Estimates for ideal, clean interfaces

With estimated r2SCAN+rVV10, we obtain for Co2MnGa(110) [Fm-3m]/MgAu(110) [Pm-3m] a W_sep of 2.62 J/m2.

With estimated r2SCAN+rVV10, we obtain for Ni3Ge(100) [Pm-3m]/TaN(10-10) [P-62m] a W_sep of 4.87 J/m2.

With estimated r2SCAN+rVV10, we obtain for AgScO2(0001) [R-3m]/CdSe(10-10) [P63mc] a W_sep of 1.26 J/m2.

With estimated r2SCAN+rVV10, we obtain for LaH2(111) [Fm-3m]/Y2Si2O7(110) [C2/m] (remark: this method failed a lab check: work of separation) a W_sep of 1.2 J/m2.

Calculations on Rh(001) on WO3(010) (monoclinic tungsten trioxide structure) with estimated r2SCAN+rVV10 (remark: this method failed a lab check: a work of adhesion's change between two substrates) yield a W_sep of 0.94 J/m2.

With estimated r2SCAN+rVV10, we obtain for Co2FeAl(100) [Fm-3m]/Cu2ZnSnSe4(100) [I-4] (remark: this method failed a lab check: work of separation) a W_sep of 2.52 J/m2.

With estimated r2SCAN+rVV10, we obtain for Sn(101) [I41/amd]/ThN(111) [Fm-3m] a W_sep of 2.6 J/m2.

With estimated r2SCAN+rVV10, we obtain for HgCdO2(11-1) [C2/m]/ZrS3(001) [P21/m] a W_sep of 0.38 J/m2.

With estimated r2SCAN+rVV10, we obtain for SrS(100) [Fm-3m]/CrSi2(10-10) [P6222] a W_sep of 1.37 J/m2.

Calculations on SrSb2O6(10-11) [P-31m]/GaF3(01-12) [R-3c] with estimated r2SCAN+rVV10 yield a W_sep of 1.09 J/m2.

Calculations on Co2FeGa(100) [Fm-3m]/BaSnO3(100) [Pm-3m] with estimated r2SCAN+rVV10 (remark: this method failed a lab check: work of separation) yield a W_sep of 2.71 J/m2.

Calculations on YNiSb(110) [F-43m]/MgSe2(100) [Pa-3] with estimated r2SCAN+rVV10 yield a W_sep of 1.56 J/m2.

Calculations on Ag(110) [Fm-3m]/PdSi(111) [Pnma] with estimated r2SCAN+rVV10 yield a W_sep of 2.15 J/m2.

Calculations on Ti2AlC(0001) [P63/mmc]/SrHg(100) [Pm-3m] with estimated r2SCAN+rVV10 yield a W_sep of 2.6 J/m2.

Calculations on P63/mmc Mg(0001) on Fd-3m LiZn(111) with estimated r2SCAN+rVV10 yield a W_sep of 1 J/m2.

Calculations on NbN(100) [Fm-3m]/NdGa2(0001) [P6/mmm] with estimated r2SCAN+rVV10 yield a W_sep of 1.96 J/m2.

Calculations on NiSi(001) [Pnma]/KBr(100) [Fm-3m] with estimated r2SCAN+rVV10 (remark: this method failed a lab check: work of separation) yield a W_sep of 0.42 J/m2.

Calculations on Ca4Al6O13(100) [I-43m]/PbClF(001) [P4/nmm] with estimated r2SCAN+rVV10 yield a W_sep of 0.37 J/m2.

With estimated r2SCAN+rVV10, we obtain for DyH2(111) [Fm-3m]/Pb(100) [Fm-3m] a W_sep of 0.95 J/m2.

Calculations on PtGe2(010) [Pnnm]/GaAs(110) [F-43m] with estimated r2SCAN+rVV10 (remark: this method failed a lab check: work of separation) yield a W_sep of 1.46 J/m2.

Calculations on Pd2Si(0001) [P-62m]/Ru(10-10) [P63/mmc] with estimated r2SCAN+rVV10 yield a W_sep of 4.11 J/m2.

With estimated r2SCAN+rVV10, we obtain for TiAl3(112) [I4/mmm]/LaTaO4(001) [P21/c] (remark: this method failed a lab check: work of separation) a W_sep of 0.87 J/m2.

With estimated r2SCAN+rVV10, we obtain for P4/mmm CoPt(101) on Pm-3m HoTl(100) a W_sep of 3.86 J/m2.

With estimated r2SCAN+rVV10, we obtain for Cu(111) [Fm-3m]/CdAs2O6(10-11) [P-31m] (remark: this method failed a lab check: work of separation) a W_sep of 1.19 J/m2.

With estimated r2SCAN+rVV10, we obtain for YMg(100) [Pm-3m]/CaSnO3(100) [Pnma] (remark: this method failed a lab check: work of separation) a W_sep of 3.84 J/m2.

Calculations on ZnSnF6(01-12) [R-3]/Si2N2O(110) [Cmc21] with estimated r2SCAN+rVV10 yield a W_sep of 1.75 J/m2.

With estimated r2SCAN+rVV10, we obtain for HfMo2(110) [Fd-3m]/Ho(10-10) [P63/mmc] a W_sep of 3.64 J/m2.

With estimated r2SCAN+rVV10, we obtain for NiGe(001) [Pnma]/Ta5N6(10-10) [P63/mcm] a W_sep of 2.96 J/m2.

Calculations on P6/mmm NbB2(11-20) on P-3m1 CaMg2As2(10-11) with estimated r2SCAN+rVV10 (remark: this method failed a lab check: work of separation) yield a W_sep of 1.29 J/m2.

Calculations on HfB2(11-20) [P6/mmm]/Sn(110) [I41/amd] with estimated r2SCAN+rVV10 yield a W_sep of 2.35 J/m2.

With estimated r2SCAN+rVV10, we obtain for HfW2(110) [Fd-3m]/K3OI(100) [Pm-3m] (remark: this method failed a lab check: work of separation) a W_sep of 2.39 J/m2.

Calculations on Pbcn MgTe2O5(010) on P3121 BiPO4(0001) with estimated r2SCAN+rVV10 yield a W_sep of 0.96 J/m2.